Properties predicted by machine learning for possibly hypothetical materials (not calculations).

Crystal & Symmetry & Method & Sunlight absorbed by an opaque piece [%] \\
\hline
trigonal Mg₃Ga₃Ge₄Te₂ & P3m1 & ML-r2SCAN meta-GGA & 62.7 \\
rhombohedral BaSr₁₅CaAgRh₂ & R3̄m & ML-r2SCAN meta-GGA & 36.8 \\
rhombohedral Y₂AlSi₂ & R3̄c & ML-r2SCAN meta-GGA & 46.4 \\
Sc2NbPt9 & P4/mmm & ML-r2SCAN meta-GGA & 41.7 \\
tetragonal Er₅Hf₁₅Mg₆Tl₃ & I4/mmm & ML-r2SCAN meta-GGA & 41.9 \\
Zr4Ti4Al4Zn3Ni & P4mm & ML-r2SCAN meta-GGA & 41.9 \\
rhombohedral Mg₄PdIr₂Au & R3̄m & ML-r2SCAN meta-GGA & 32.7 \\
tetragonal La₂Sc₃AlSi₄ & P4̄m2 & ML-r2SCAN meta-GGA & 48.4 \\